Estimates, from a fitted model

Each compound, then its ML-estimated Debye θ [K]
zirconium niobium nitride Zr0.4Nb0.6N | 578
Cr0.77Fe0.23 intermetallic | 554
LiSn2Sb2 [R-3m] | 194
SrCu2As1.8Sb0.2 | 238
HoIr3 | 204
KNi2As2 | 213
gold phosphide Au2P | 170
Sr5Fe9 | 226